Estimates from a network trained on simulations for materials that may not exist (not simulated directly):

| Formula | Symmetry | System | Theory | Ionization energy [eV] |
|---|---|---|---|---|
| GaMg$_3$N$_3$ | #176 | (0001) slab | ML-r²SCAN | 4.77 |
| BaLa$_2$Te$_5$Zn | #164 | (10$\bar{1}$4) slab | ML-r²SCAN | 5.02 |
| bismuth telluride | #62 | (100) slab | ML-r²SCAN | 5.17 |
| Mg$_2$N$_2$Sr | #194 | (10$\bar{1}$0) slab | ML-r²SCAN | 2.46 |
| Be$_2$GeS$_4$ | #121 | (101) slab | ML-r2SCAN+rVV10 | 6.68 |
| In4AlN5 | C2221 | (010) surface | ML-r²SCAN | 5.29 |
| Fe$_4$IrPd$_2$Pt$_2$Rb$_{15}$Te$_3$ | #2 | (010) slab | ML-r2SCAN+rVV10 | 1.86 |
| Al$_2$In$_2$LiSb$_3$Se$_2$ | #119 | (001) slab | ML-r2SCAN+rVV10 | 4.16 |